Surrogate-model predictions for materials that may not exist (not simulated directly).

VSrRbS4 [Pnma]; ML-r²SCAN+rVV10; bulk modulus 27 GPa
Ti4Nb4InSbC5 [P3m1]; ML-DFT-r2SCAN; bulk modulus 185 GPa
In2Na4O [I4/mmm]; ML-DFT-r2SCAN; bulk modulus 28 GPa
Cr7Np3Na6SbS19 [Pc]; ML-DFT-r2SCAN; bulk modulus 58 GPa
Pd4DySi3 [P4/mmm]; ML-DFT-r2SCAN; bulk modulus 156 GPa
Sc4Pd2Sb5 [P2/m]; ML-DFT-r2SCAN; bulk modulus 79 GPa
MgSiF6 [P-31c]; ML-DFT-r2SCAN; bulk modulus 48 GPa
Ti3Nb6Ga3Cu3Ge5 [P-3m1]; ML-DFT-r2SCAN; bulk modulus 160 GPa
La2Ge [I4/m]; ML-DFT-r2SCAN; bulk modulus 45 GPa
Al2Ca5Sb [I4/mcm]; ML-DFT-r2SCAN; bulk modulus 34 GPa
BaSeS4 [I-4]; ML-DFT-r2SCAN; bulk modulus 20 GPa
C10H10S5Ba [P-1]; ML-r²SCAN+rVV10; bulk modulus 15 GPa
SrTa6Se8 [R-3]; ML-DFT-r2SCAN; bulk modulus 84 GPa
TaAg3Te4 [P-43m]; ML-DFT-r2SCAN; bulk modulus 20 GPa
PtAgAl2Ca2 [I4cm]; ML-DFT-r2SCAN; bulk modulus 63 GPa
Ga2YBa [Amm2]; ML-DFT-r2SCAN; bulk modulus 39 GPa